Within ML-r²SCAN+U+rVV10, the copper neptunium chloride Cu2NpCl6 (space group P21/c) is found to have a hole mass of 9.8 m_e.
Within ML-r²SCAN+U+rVV10, C12H16I3KMnO15 (space group P1) is found to have a hole mass of 7.4 m_e.
CaRuF5 (space group C2/c) was studied in ML-r2SCAN, where its hole mass equals 7.2 m_e.
Within ML-r²SCAN+rVV10, Na10Te3S2I30 (space group Pm) is found to have a hole mass of 2.35 m_e.
BiCaSe2Br (space group C2/m) was studied in ML-r2SCAN, where its hole mass equals 1.33 m_e.
Rb3CuSi4 (space group Pmmn) was studied in ML-r2SCAN, where its hole mass equals 0.71 m_e.
Within ML-r²SCAN+rVV10, the thallium silver yttrium chloride TlAgYCl5 (space group C2/c) is found to have a hole mass of 3.20 m_e.
Rb2BaCd6S5O3 (space group P-1) was studied in ML-r²SCAN+rVV10, where its hole mass equals 1.96 m_e.
the strontium lanthanum silver sulfide SrLaAgS3 (space group P21/m) was studied in ML-r²SCAN+rVV10, where its hole mass equals 1.27 m_e.
Within ML-r2SCAN, Cs4SnO4 (space group P-43n) is found to have a hole mass of 10.1 m_e.
Within ML-r2SCAN, GdHS (space group P-6m2) is found to have a hole mass of 0.40 m_e.
Ge24H16CuF6Se4 (space group P-1) was studied in ML-r²SCAN+rVV10, where its hole mass equals 1.66 m_e.
the rubidium scandium chromium oxide RbScCr2O8 (space group Pnma) was studied in ML-r2SCAN, where its hole mass equals 5.9 m_e.
Within ML-r2SCAN, KNaBa2(LaO3)2 (space group C2/m) is found to have a hole mass of 3.19 m_e.
NdAgP4O12 (space group P21/c) was studied in ML-r2SCAN, where its hole mass equals 26.4 m_e.
Within ML-r²SCAN+rVV10, the potassium manganese selenide K6MnSe4 (space group P63mc) is found to have a hole mass of 9.5 m_e.
Er2Mn2AgSnF12 (space group C2/c) was studied in ML-r2SCAN, where its hole mass equals 13.3 m_e.
Within ML-r2SCAN, the barium zinc mercury fluoride Ba2Zn9Hg2F26 (space group Fddd) is found to have a hole mass of 6.7 m_e.
Within ML-r²SCAN+rVV10, C4H8I2CoO2 (space group C2/c) is found to have a hole mass of 7.6 m_e.
Within ML-r2SCAN, α-La2W2O9 is found to have a hole mass of 5.2 m_e.
the barium zinc thorium sulfide Ba2ZnThS5 (space group Cmc21) was studied in ML-r2SCAN, where its hole mass equals 1.44 m_e.
the lithium bismuth selenide LiBiSe2 (space group R-3m) was studied in ML-r2SCAN, where its hole mass equals 0.61 m_e.
Within ML-r²SCAN+rVV10, BaAu2SiTe4 (space group C2221) is found to have a hole mass of 0.41 m_e.
Within ML-r2SCAN, LaNbIn2Te2O11 (space group Pca21) is found to have a hole mass of 3.6 m_e.
Within ML-r²SCAN+U, Nb4Fe3P6W3O36 (space group R3) is found to have a hole mass of 25.9 m_e.
the manganese niobium vanadium oxide MnNbVO6 (space group Cmm2) was studied in ML-r²SCAN+U, where its hole mass equals 3.05 m_e.
Within ML-r2SCAN, the lithium scandium nickel silicide LiScNiSi (space group F-43m) is found to have a hole mass of 0.48 m_e.
Within ML-r2SCAN, Cs2NaCr6Bi3O24 (space group C2) is found to have a hole mass of 7.9 m_e.
AcCoNpO6 (space group P312) was studied in ML-r²SCAN+U, where its hole mass equals 7.6 m_e.
CaZn2Cd2Sn3Te8 (space group Pmn21) was studied in ML-r²SCAN+rVV10, where its hole mass equals 0.46 m_e.
the cerium aluminum plutonium oxide CeAl2PuO6 (space group R3m) was studied in ML-r²SCAN+U, where its hole mass equals 20.8 m_e.
Within ML-r²SCAN+rVV10, C8H16O6S4Sn (space group C2/c) is found to have a hole mass of 9.2 m_e.